Y/Ta site exchange in TaYSr4O8 (Cmmm) (charge: 0) was studied in ML-r²SCAN, where its formation energy of a close antisite pair equals 1.17 eV.

Within ML-r2SCAN+rVV10 with HSE06 band edges, tetragonal BaHfN2(001) on top of cubic TiPtGe(100) is found to have a valence band offset ΔEv (positive if lower in the substrate) of -0.74 eV.